formula	space group	theory	shear modulus [GPa]
Mg2As4ICl15	Pmn21	ML-r2SCAN+rVV10	6.1
tetragonal Ba<sub>4</sub>BiP	P4/mmm	ML-r2SCAN+rVV10	11.6
tetragonal ZnIn<sub>2</sub>SiAs<sub>4</sub>	I-4	ML-r2SCAN+rVV10	36.4
trigonal La<sub>4</sub>Rh<sub>2</sub>Br<sub>3</sub>	P-3m1	ML-r2SCAN+rVV10	13.3
Sc3HfRu4	R-3m	ML-DFT (r2SCAN)	74
Sm2Rh3Zn	R-3m	ML-DFT (r2SCAN)	44.9
tetragonal RhGa<sub>3</sub>P<sub>2</sub>Se<sub>2</sub>	P-4m2	ML-DFT (r2SCAN)	38.6
tetragonal LiMgMn<sub>2</sub>La<sub>4</sub>	I-4	ML-DFT (r2SCAN)	15.2